Estimated by a model fitted to DFT

We ran ML-estimated r2SCAN+rVV10 on magnesium(10-10) [P6_3/mmc] covered by niobium-tin(110) [Pm-3n] and found that its work of separation is 2.56 J/m².

We ran ML-estimated r2SCAN+rVV10 on lithium hydride (100) [Fm-3m] covered by copper aluminum oxide (01-12) [R-3m] and found that its work of separation is 0.94 J/m².

We ran ML-estimated r2SCAN+rVV10 on gold(111) in contact with Ti-ended calcium titanate (010) (orthorhombic perovskite type) (remark: this method failed a lab check: a work of adhesion's change between two substrates) and found that its work of separation is 0.81 J/m².

We ran ML-estimated r2SCAN+rVV10 on Ti2AlC(0001) [P6_3/mmc] covered by copper germanium telluride (121) [Imm2] and found that its work of separation is 3.24 J/m².

When cerium(001) in contact with yttrium phosphate (100) (zircon type) is calculated with ML-estimated r2SCAN+rVV10 (remark: this method failed a lab check: a work of adhesion's change between two substrates), the work of separation is 1.19 J/m².

When Pm-3m Sc3InN(110) on P3112 V6C5(0001) is calculated with ML-estimated r2SCAN+rVV10, the work of separation is 3.18 J/m².

When InSiTe3(0001) [P-31m] covered by PtAl(111) [P2_13] is calculated with ML-estimated r2SCAN+rVV10 (remark: this method failed a lab check: work of separation), the work of separation is 1.53 J/m².

We ran ML-estimated r2SCAN+rVV10 on Cr5B3(001) [I4/mcm] covered by ZrNi3(10-10) [P6_3/mmc] and found that its work of separation is 5.14 J/m².

We ran ML-estimated r2SCAN+rVV10 on rubidium hexachlorostannate (110) [Fm-3m] covered by InGaP2(100) [P-4m2] [zincblende (110)] and found that its work of separation is 0.24 J/m².

When silver oxide (110) [Pn-3m] covered by strontium dialuminate (001) [C2/c] is calculated with ML-estimated r2SCAN+rVV10, the work of separation is 1.46 J/m².

When TaMoN(001) [P4/nmm] covered by molybdenum(111) [Im-3m] is calculated with ML-estimated r2SCAN+rVV10, the work of separation is 2.52 J/m².

When pentatantalum trisilicide (101) [I4/mcm] covered by Pd2B(101) [Pnnm] is calculated with ML-estimated r2SCAN+rVV10, the work of separation is 4.25 J/m².